Surrogate-model predictions

1. α-quartz GeO2, Mg–Sr complex (Mg_Ge–Sr_Ge): ML-estimated DFT-HSE06 (remark: shallow levels aren't counted) transition level above valence band (-2/-3) 4.4 eV
2. cubic diamond (C), Ga–Ge complex (Ga_C–Ge_C): ML-predicted DFT-HSE06 (remark: shallow levels aren't counted) transition level above valence band (0/-1) 2.81 eV
3. corundum (Al2O3), Sn–Na complex (Sn_Al–Na_i): ML-DFT-HSE06 (remark: shallow levels aren't counted) transition level above valence band (0/-2) 7.54 eV
4. wurtzite GaN, As–Si complex (As_N–Si_N): ML-predicted DFT-HSE06 (remark: shallow levels aren't counted) transition level above valence band (+1/0) 1.57 eV
5. monoclinic HfO2 (P21/c), Ag on Hf's site next to In on Hf's site: ML-DFT-HSE06 (remark: shallow levels aren't counted) transition level above valence band (-3/-4) 2.33 eV
6. wurtzite AlN (P63mc), B on Al's site next to Br on N's site: estimated DFT-HSE06 (remark: shallow levels aren't counted) transition level above valence band (0/-1) 5.46 eV
7. monoclinic ZrO2 (P21/c), Te–N complex (Te_O–N_i): ML-estimated DFT-HSE06 (remark: shallow levels aren't counted) transition level above valence band (+1/-1) 2.76 eV